Machine-learning estimates, not calculations

Crystal & Symmetry & Case & Method & Remark & Result \\
\hline
3C-SiC & F-43m & Cr on Si's site next to Ge on C's site & ML-HSE06 hybrid DFT & - & pair binding energy (neutral defects, positive if bound) 0.31 eV \\
monoclinic hafnium dioxide & P2$_{1}$/c, monoclinic & I$_{O}$–Sn$_{Hf}$ complex & ML-HSE06 hybrid DFT & - & pair binding energy (I$_{O}^{3+}$ + Sn$_{Hf}^{0}$ ⇌ (I$_{O}$-Sn$_{Hf}$)$^{3+}$, positive if bound) 0.4 eV \\
α-quartz silicon dioxide & - & Lu$_{Si}$–Li$_{i}$ complex & estimated HSE06 hybrid DFT & - & pair binding energy (E$_{F}$ at the VBM, positive if bound) -0.03 eV \\
rutile germanium oxide & P4$_{2}$/mnm, tetragonal & Hf$_{Ge}$–S$_{O}$ complex & ML-HSE06 hybrid DFT & - & pair binding energy (Hf$_{Ge}^{0}$ + S$_{O}^{4+}$ ⇌ (Hf$_{Ge}$-S$_{O}$)$^{4+}$, positive if bound) 0.4 eV \\
α-Al2O3 & R-3c & Zr on Al's site next to interstitial Fe & surrogate HSE06 hybrid DFT & - & pair binding energy (Zr$_{Al}^{1+}$ + Fe$_{i}^{3+}$ ⇌ (Zr$_{Al}$-Fe$_{i}$)$^{4+}$, positive if bound) -1.21 eV \\
AlAs (aluminium arsenide) & - & S hopping between interstitial positions, -2 charge state & ML-r2SCAN meta-GGA & - & migration barrier 1.14 eV \\
CaF2 & Fm-3m & Nb on Ca's site next to interstitial Li & ML-HSE06 hybrid DFT & - & pair binding energy (Nb$_{Ca}^{0}$ + Li$_{i}^{1+}$ ⇌ (Nb$_{Ca}$-Li$_{i}$)$^{1+}$, positive if bound) 0.4 eV \\
bixbyite indium sesquioxide & - & Re$_{In}$–Se$_{O}$ complex & estimated HSE06 hybrid DFT & - & pair binding energy (Re$_{In}^{1+}$ + Se$_{O}^{0}$ ⇌ (Re$_{In}$-Se$_{O}$)$^{1+}$, positive if bound) 0.43 eV \\
CuAu-I ordered InGaAs2 & P-4m2 & B on Ga's site next to Zn on Ga's site, an ordered alloy & surrogate HSE06 hybrid DFT & - & pair binding energy (B$_{Ga}^{0}$ + Zn$_{Ga}^{1-}$ ⇌ (B$_{Ga}$-Zn$_{Ga}$)$^{1-}$, positive if bound) 0 eV \\
ZnTe (zinc telluride) & - & Fe hopping between interstitial positions, neutral & ML-estimated r2SCAN meta-GGA & - & migration barrier 0.53 eV \\
ZrO2 & P42/nmc & Ti migration by the vacancy mechanism, tetragonal, on Zr's site, paired with a vacancy of Zr, charge -4 & ML-r2SCAN meta-GGA & - & migration barrier 2.95 eV \\
rutile stannic oxide & - & Cl$_{O}$–Ni$_{i}$ complex & estimated HSE06 hybrid DFT & shallow levels aren't counted & trap level E$_{t}$ − E$_{v}$ (2+/3+) 1.55 eV \\
ordered Hf$_{0.5}$Zr$_{0.5}$O$_{2}$ & Pc, monoclinic & Li$_{Hf}$–Na$_{Hf}$ complex, ordered alloy & ML-estimated HSE06 hybrid DFT & - & pair binding energy (E$_{F}$ at midgap, positive if bound) -1.14 eV \\
diamond-cubic Ge & Fd-3m & Cl on Ge's site next to interstitial Mn & ML-estimated HSE06 hybrid DFT & - & pair binding energy (Cl$_{Ge}^{0}$ + Mn$_{i}^{0}$ ⇌ (Cl$_{Ge}$-Mn$_{i}$)$^{0}$, positive if bound) 1.8 eV \\
alpha-SnO & P4/nmm & C on Sn's site next to interstitial Be & ML-estimated HSE06 hybrid DFT & - & pair binding energy (neutral defects, positive if bound) 1.31 eV \\
AlN (aluminium nitride) & - & Si$_{Al}$–O$_{i}$ complex & ML-estimated HSE06 hybrid DFT & shallow levels aren't counted & trap level E$_{t}$ − E$_{v}$ (1-/1+) 2.64 eV \\